Estimates, from a fitted model

Each compound, then its ML-estimated highest phonon frequency [wavenumbers]
Gd2CuGe3 is 237
Rh0.534Ir0.356B2 is 896
F₉FeMg₂RbSn is 568
Mg₃S₁₉Sn₇Te₃ is 365
LiBr₀.₉Cl₀.₁ is 202
Ag₂As₃La₃Ni₇O₂₀ is 816
Br₃FeO₉ is 890
AlCl₆Cs₂Li is 399